{"compound": "WY2O7(100) surface", "space_group": "P21", "method": "ML-r2SCAN+U", "E_surf [J/m2]": 0.78}
{"compound": "KHS2O7(10-1) surface", "space_group": "P21/c", "method": "ML-r²SCAN", "E_surf [J/m2]": 0.14}
{"compound": "Ca3Cu4Mg4(110) surface", "space_group": "Immm", "method": "ML-r²SCAN", "E_surf [J/m2]": 0.81}
{"compound": "Al2Au", "space_group": "Fmmm", "system": "(001) surface", "method": "ML-r²SCAN", "E_surf [J/m2]": 1.17}
{"compound": "ErSeI(101) surface", "space_group": "Pnma", "method": "ML-r2SCAN+rVV10", "E_surf [J/m2]": 0.36}
{"compound": "Ta3Fe(210) surface", "space_group": "Pm-3n", "method": "ML-r²SCAN", "E_surf [J/m2]": 2.76}
{"compound": "RaYNi4Sb2As2", "space_group": "Cmm2", "system": "(021) surface", "method": "ML-r²SCAN", "E_surf [J/m2]": 0.78}
{"compound": "AcIn7Ga16N24(10-1) surface", "space_group": "Pm", "method": "ML-r²SCAN", "E_surf [J/m2]": 1.52}
{"compound": "ordered Cs5AsS4I0.5Br1.5(010) surface", "space_group": "Cm", "method": "ML-r²SCAN", "E_surf [J/m2]": 0.16}
{"compound": "Li3RhPd4Cd4Zn4", "space_group": "P4/mmm", "system": "(114) surface", "method": "ML-r2SCAN+rVV10", "E_surf [J/m2]": 1.26}
{"compound": "Am4ZnTe3(010) surface", "space_group": "Cmmm", "method": "ML-r2SCAN+rVV10", "E_surf [J/m2]": 0.64}
{"compound": "UNbC2(011) surface", "space_group": "Pnma", "method": "ML-r²SCAN", "E_surf [J/m2]": 2.46}